Machine-learning estimates, not calculations

Mo₂B (001) (I4/mcm)/TaAs (001) (I4₁md) junction; ML-r²SCAN+rVV10; work of interfacial separation 5.49 J/m²
Ag₂F (011̄1) (P3̄m1)/V₃B₄ (110) (Immm) junction; ML-r²SCAN+rVV10; work of interfacial separation 2.37 J/m²
Sn (110) (I4₁/amd)/Ti₂AlC (0001) (P6₃/mmc) junction; ML-r²SCAN+rVV10; work of interfacial separation 3.26 J/m²
Lu (101̄1) (P6₃/mmc)/InAs (110) (F4̄3m) junction; ML-r²SCAN+rVV10 (remark: this method failed a lab check: work of separation); work of interfacial separation 2.32 J/m²